Estimates, from a fitted model

Columns: ML-estimated Young's modulus [GPa]; ML-estimated bulk modulus [GPa]; ML-estimated Debye temperature [K]
CdH6BrN2 = 25.8 19.3 240
Nb0.23P0.77 = 207 127 500
Pb0.88Ti1.12O4 = 197 185 460
MgGe2 = 67 54 300
Co3B2 = 289 251 590
Mg0.1TiZn0.9Ni2Sb2 = 134 103 330
C0.95B0.05 = 535 254 1400
Mn2.4Zn0.6PtO0.89 (Pm-3m, #221) = 162 137 320
Sn1.88Mn2.12 = 109 65 300
Dy2CaFe2S7 = 75 69 290
Ca2Nd3 = 30.5 23.9 170
Ti2AlC0.1N0.9 = 284 171 730
PrMgGe2 = 107 69 320
In0.4Co0.6 = 136 118 290
Mn85Si15 = 194 116 460
InMoP = 180 137 350
NbCrMo = 195 238 390
K0.3InCu0.7S2 = 59 51 250
Br2O5 = 28.3 17.1 220
Zr0.38Ta0.62B2 = 542 285 720
KAl0.1Ce0.9Se2 (R-3m, #166) = 46.8 35.3 210
Sr3CrO6 = 72 66 340
H18I9S5N = 11.3 9.4 140
GeAu = 78 95 180